Hf₂Co₃Ga₄ (Fmmm, orthorhombic); ML-r2SCAN meta-GGA; predicted band gap 0.00 eV
Ge covered by In₂O₃; ML-r²SCAN with hybrid band edges (remark: a learned potential made the glass; this method failed a lab check); electron barrier -0.86 eV
(001) KNaErNbO₅ surface (P4/nmm, tetragonal), from the bulk band edges; ML-HSE06 hybrid DFT (remark: 4f levels left out); ionization potential 4.96 eV
amorphous Sb51Mg49 oxynitride with 40% N; an ML model of a learned potential; density 4.41 g/cm³
C8H7F3O6RaS (P-1); ML-r²SCAN+rVV10; formation energy -0.99 eV/atom
Zn₁₂Ga₁₂Ge₃Te₁₅Se₂ (P-1, triclinic); ML-r²SCAN and r²SCAN+rVV10; static dielectric constant 12.8
(001) Sr₉Y₆Sb₆Se₂Tc₂O₃₅ surface (C2/m, monoclinic); ML-r2SCAN meta-GGA; ionization potential 4.00 eV
Li₁₀Si₄O₁₃ (P-1, triclinic), Hᵢ center; ML-HSE06 hybrid DFT (remark: further charges may be stable); transition level above valence band (+1/0) 4.40 eV
Ga₂AsSb covered by La₀.₈Al₀.₂O₁.₂₉N₀.₁₄; ML-r²SCAN with hybrid band edges (remark: a learned potential made the glass; this method failed a lab check); electron barrier 2.27 eV
Bi2Al4Se9 (Pbam), interstitial Al, in the growth that favours it most; ML-r²SCAN with HSE06 band edges (remark: further charges may be stable); formation energy with Fermi level in mid gap 1.54 eV
AgPbZrVO₆ (R3m, rhombohedral), Oᵢ center; ML-r²SCAN with HSE06 band edges (remark: further charges may be stable); transition level above valence band (+1/0) 0.78 eV
KPS₂F₂ (Pnma, orthorhombic); ML-r2SCAN meta-GGA; electron effective mass 1.59 m_e
SrLu₃Zr₈MoW₂N₁₇ (P3, trigonal); ML-r2SCAN meta-GGA; predicted band gap 0.00 eV
Li₂SrSnTe₂Se₂ (Fmm2, orthorhombic); ML-r²SCAN+rVV10; shear modulus 15.4 GPa
La₆Co₂IrPt (R3, rhombohedral); ML-r2SCAN meta-GGA; predicted band gap 0.00 eV
largely disordered HfY on a HfO₂ substrate, with 2 O/nm² at the interface; ML-r2SCAN meta-GGA (remark: a learned potential made the glass); unrelaxed work of separation 4.22 J/m²
ML GeS supported on As(01-12); ML-r²SCAN+rVV10 with HSE06 band edges (remark: this method failed a lab check); electron barrier 1.30 eV
indium-tellurium-selenium glass (30 at.% In, 25 at.% Te and 45 at.% Se); ML-r²SCAN+rVV10 (remark: a learned potential made the glass); density 5.53 g/cm³
Y₃Ge₅ on a c-BN(001) substrate; ML-r²SCAN with HSE06 band edges (remark: this method failed a lab check); electron barrier 3.54 eV
SeO (P1); ML-r²SCAN+rVV10; predicted band gap 1.11 eV
Sn7GeO16 (Immm), interstitial H; ML-r²SCAN with HSE06 band edges (remark: further charges may be stable); transition level above valence band (+1/0) 2.81 eV
CaScIn₄Rh₁₁Au₆ (Immm, orthorhombic); ML-r2SCAN meta-GGA; predicted band gap 0.00 eV
ScPt(110) [Pm-3m]/GdNbO₄(010) [C2/c]; ML-r²SCAN+rVV10 with HSE06 band edges (remark: this method failed a lab check; 4f levels left out); electron barrier 0.62 eV
Mg₅Sc₆Ti₈Al₂Sn₂ (I4₁/a, tetragonal); ML-r2SCAN meta-GGA; formation energy -0.20 eV/atom